{"formula": "YPtAl", "sg": "P-62m", "case": "(11-21) surface", "xc": "ML-DFT (r2SCAN)", "surface energy [J/m2]": 1.36}
{"formula": "P63/mmc Ti(10-10) on Pnnm OsSb2(101)", "xc": "ML-r2SCAN+rVV10 with HSE06 band edges", "remark": "this method failed a lab check", "electron barrier [eV]": 0.45}